Machine-learning estimates, not calculations

cubic MgAu(110)/fcc Ni(111) interface by ML-estimated r²SCAN+rVV10 -> work of separation 2.9 J/m^2
hexagonal Ta$_{2}$GaC(0001)/hexagonal TiB$_{2}$(0001) interface by ML-estimated r²SCAN+rVV10 -> work of separation 7.8 J/m^2
fcc Pt(100)/tetragonal MgSiAs$_{2}$(101) interface by ML-estimated r²SCAN+rVV10 (remark: this method failed a lab check: work of separation) -> work of separation 3.1 J/m^2
trigonal CaMg$_{2}$Sb$_{2}$(0001)/cubic CdTe(111)B interface by ML-estimated r²SCAN+rVV10 -> work of separation 0.9 J/m^2
Chevrel-phase Mo$_{3}$Te$_{4}$(01$\bar{1}$2)/CsCl-type TbZn(110) interface by ML-estimated r²SCAN+rVV10 -> work of separation 1.8 J/m^2
Os(0001) on MgSiN$_{2}$(100) by ML-estimated r²SCAN+rVV10 (remark: this method failed its lab check) -> work of separation 2.6 J/m^2
rhombohedral Bi$_{3}$Se$_{4}$(0001)/hexagonal TaSi$_{2}$(0001) interface by ML-estimated r²SCAN+rVV10 -> work of separation 1.4 J/m^2
tetragonal TiAl$_{3}$(001)/cementite-type Cr$_{3}$C(001) interface by ML-estimated r²SCAN+rVV10 -> work of separation 4.8 J/m^2
cubic ScSe(100)/cubic CaO(100) interface by ML-estimated r²SCAN+rVV10 (remark: this method failed a lab check: work of separation) -> work of separation 0.5 J/m^2
bcc Cs(110)/cubic VH$_{2}$(111) interface by ML-estimated r²SCAN+rVV10 -> work of separation 0.6 J/m^2
hexagonal Tb(10$\bar{1}$1)/cubic ZrRu(110) interface by ML-estimated r²SCAN+rVV10 -> work of separation 3.1 J/m^2
tetragonal MnPd(101)/cubic TiN(100) interface by ML-estimated r²SCAN+rVV10 -> work of separation 1.8 J/m^2
monoclinic MnPS$_{3}$(001)/cubic LaP(100) interface by ML-estimated r²SCAN+rVV10 -> work of separation 0.5 J/m^2
cubic ScAs(100)/tetragonal Ta$_{2}$B(101) interface by ML-estimated r²SCAN+rVV10 -> work of separation 2.8 J/m^2
AlB2-type YbSi$_{2}$(11$\bar{2}$0)/hexagonal Hf$_{2}$S(0001) interface by ML-estimated r²SCAN+rVV10 -> work of separation 2.9 J/m^2
D022 NbGa$_{3}$(001)/orthorhombic Pd$_{3}$Te$_{2}$(010) interface by ML-estimated r²SCAN+rVV10 -> work of separation 2.1 J/m^2